# Machine-learning estimates for possibly hypothetical materials (not simulated directly)

Calculations on Ba<sub>2</sub>LaTlSe<sub>5</sub> (Cmc2<sub>1</sub>) with ML-r2SCAN+rVV10 yield an estimated band gap of 0.83 eV.

Calculations on ZrMnB<sub>4</sub> (Cmmm) with ML-DFT-r2SCAN yield an estimated band gap of 0.00 eV.

Calculations on KAs<sub>2</sub>CuS<sub>4</sub> (Cmc2<sub>1</sub>) with ML-DFT-r2SCAN yield an estimated band gap of 1.30 eV.

With ML-DFT-r2SCAN, we obtain for PbNbS<sub>3</sub> (Pnma) an estimated band gap of 0.00 eV.